Estimated by a model fitted to DFT

Compound; Space group; Case; Theory; Result
monoclinic ZrO2; P2_1/c, No. 14; Ga_Zr-Cu_i pair; ML-predicted HSE06; binding energy for Ga_Zr^-1 + Cu_i^-1 ⇌ (Ga_Zr–Cu_i)^-2 (positive means attraction) 0.56 eV
diamond cubic Si; Fd-3m, No. 227; Cl_Si-H_i pair; ML-predicted HSE06; binding energy for neutral pair from neutral constituents (positive means attraction) 2.42 eV
α-quartz GeO2; -; Ca_Ge-Y_Ge pair; ML-predicted HSE06; binding energy for Ca_Ge^-2 + Y_Ge^-1 ⇌ (Ca_Ge–Y_Ge)^-3 (positive means attraction) -1.18 eV
anatase (TiO2); -; F_O-Sn_Ti pair; ML-estimated HSE06; binding energy for E_F = E_v + E_g/2 (positive means attraction) -0.03 eV
wurtzite AlN; -; Y_Al-Zn_Al pair; estimated HSE06; binding energy for E_F = E_v + E_g/2 (positive means attraction) 0.05 eV
m-HfO2; -; Fe_Hf-Ti_Hf pair; estimated HSE06; binding energy for Fe_Hf^+1 + Ti_Hf^+1 ⇌ (Fe_Hf–Ti_Hf)^+2 (positive means attraction) -0.02 eV
ZB GaAs; -; Mn_Ga-V_Ga pair; ML-predicted HSE06; binding energy for neutral pair from neutral constituents (positive means attraction) 0.38 eV
4H-SiC; P6_3mc, No. 186; N_Si-Co_i pair; surrogate HSE06; binding energy for neutral pair from neutral constituents (positive means attraction) 2.28 eV